Neural-network predictions.

ML-r2SCAN+rVV10 with HSE06 band edges run on cubic MgTe2(110)/cubic Rb2PbCl6(110) stack finished: CBM of MgTe2 relative to Rb2PbCl6 = 1.32 eV
ML-DFT (r2SCAN) run on Co2In6Nb3Pd6 in I4/mmm, tetragonal finished: plasmonic quality factor −ε_1/ε_2 at 633 nm = 0.09